Approximate values: calculated results with some random noise added.

Applied to La on Zr's site next to Sc on Hf's site in HfZrO4 (Pc, an ordered alloy) (remark: the host may rearrange around La_Zr–Sc_Hf(+1); the host may rearrange around La_Zr(+1)), approximate HSE gives the binding energy (La_Zr• + Sc_Hf× -> (La_Zr-Sc_Hf)•, > 0 is attractive) as 1.17 eV.
The binding energy (Al_In× + W_In••• -> (Al_In-W_In)•••, > 0 is attractive) that approximate HSE assigns to Al on In's site next to W on In's site in bixbyite In2O3 (Ia-3) is -0.04 eV.
For Mg on In's site next to a vacancy of O in bixbyite In2O3 (Ia-3), the binding energy (Mg_In′ + V_O•• -> (Mg_In-V_O)•, > 0 is attractive) expected from approximate r²SCAN is 1.01 eV.
When a La–Ti defect pair (LaHf–TiHf) in ordered Hf₀.₅Zr₀.₅O₂ (No. 7, atomically ordered alloy) (remark: the host may rearrange around La_Hf–Ti_Hf(+1); the host may rearrange around La_Hf(+1)) is treated with approximate r²SCAN, the binding energy (La_Hf• + Ti_Hf× -> (La_Hf-Ti_Hf)•, > 0 is attractive) is about 0.2 eV.
The approximate HSE value of the binding energy (Cd_In′ + N_P× -> (Cd_In-N_P)′, > 0 is attractive) for Cd on In's site next to N on P's site in zinc-blende InP (F-43m) is 0.19 eV.
Density functional theory with approximate HSE puts the binding energy (p-type limit, E_F = E_v, > 0 is attractive) for Al on Si's site next to interstitial Cr in diamond cubic Si (Fd-3m) at 0.7 eV.
The value we adopt for the approximate HSE binding energy (Al_Zr× + Ta_Zr• -> (Al_Zr-Ta_Zr)•, > 0 is attractive) of an Al–Ta defect pair (AlZr–TaZr) in monoclinic ZrO₂ is about 0.22 eV.
The approximate HSE functional places the binding energy (n-type limit, E_F = E_c, > 0 is attractive) for a C–C defect pair (CB–CB) in hexagonal BN at 0.4 eV.
If you need the binding energy (p-type limit, E_F = E_v, > 0 is attractive) for a Hf–O defect pair (Hf_Si–Oᵢ) in alpha-quartz SiO₂, approximate HSE gives about 1.8 eV.
Density functional theory with approximate r²SCAN puts the binding energy (V_O′ + V_O× -> (V_O-V_O)′, > 0 is attractive) for an oxygen divacancy (VO–VO) in alpha-quartz SiO₂ at 0.38 eV.
Within approximate PBE0, the binding energy (Si_N′ + Hᵢ′ -> (Si_N-Hᵢ)′′, > 0 is attractive) for a Si–H defect pair (Si_N–Hᵢ) in β-Si₃N₄ comes to about 0.2 eV.
What does approximate HSE give for the binding energy (Ge_Zr× + Mg_Zr× -> (Ge_Zr-Mg_Zr)×, > 0 is attractive) of Ge on Zr's site next to Mg on Zr's site in monoclinic ZrO2 (P21/c) (remark: the host may rearrange around Ge_Zr–Mg_Zr(0))? about 0.91 eV.
The approximate PBE0 value of the binding energy (F_O• + V_Al′′′ -> (F_O-V_Al)′′, > 0 is attractive) for a F–vacancy defect pair (FO–VAl) in theta-Al₂O₃ (remark: v_Al(-3) may not be converged) is 2.41 eV.
